These calculated values have been blurred a little, so none is exact.

Turning to vacancy-mediated N diffusion on the Se sublattice in zinc-blende ZnSe (q=-1), the approximate HSE three-dimensional migration energy amounts to 3.23 eV.
Modelling vacancy-mediated As diffusion on the N sublattice in WC-type tantalum mononitride with approximate r²SCAN, one finds that the (0 0 1) in-plane migration barrier is about 5.5 eV.
The ΔEm ([0 0 1] direction) that approximate r²SCAN assigns to Pd diffusing interstitially in zircon-type ZrSiO4 (q=+2) is about 0.75 eV.
For Mn diffusing interstitially in diamond-cubic carbon (q=+1), the three-dimensional migration energy expected from approximate HSE is 2.1 eV.
The value we adopt for the approximate r²SCAN (0 0 1) in-plane migration barrier of H diffusing interstitially in wurtzite beryllia (q=-1) is 1.31 eV.
For a system consisting of Zn diffusing interstitially in β-trisilicon tetranitride (q=+2) (remark: The lowest form's or the saddle's largest moves, in the smaller cell and then in HSE06, add up to over 0.8 Å, so HSE06's value is less sure), the approximate r²SCAN ΔEm ([0 0 1] direction) is about 0.00 eV.
